# Surrogate-model predictions for real and hypothetical materials (not simulated directly)

ML-r2SCAN run on Ga₆NiTi₂ in P3̄m1 finished: resistivity times mean free path along best axis = 19.4 ×10⁻¹⁶ Ω m²
ML-r2SCAN run on MnBe₃F₆ in P2₁/c finished: magnetisation = 0.094 T
ML-r2SCAN run on La12Rh6Sn in Im-3 finished: states at Fermi level with spin-orbit coupling = 0.69 per eV per atom
ML-r2SCAN run on Pt₃La₃Ca₂Sr₇ in P3̄m1 finished: elastic constant (C12) = 16 GPa